Approximate values from a learned model for possibly hypothetical materials (not first-principles results).

Q: What does ML-RPBE give for the (210) surface of Y3Pt4In7 (space group Amm2)?
A: The adsorption energy of H by RPBE is -0.24 eV.

Q: What does ML-r2SCAN+rVV10 give for RbAsSe2 (space group C2/c)?
A: The energy of formation is -0.71 eV/atom.

Task: estimate the ML-r2SCAN+rVV10 result for a-Al0.8Si0.15Ta0.05O1.625 (remark: a learned potential made the glass).
Answer: density 3.41 g/cm³

Q: What does ML-r2SCAN+rVV10 give for Ag(111) on Re-ended ReB2(0001) (rhenium diboride structure) (remark: this method failed a lab check)?
A: The work of separation is 2.91 J/m².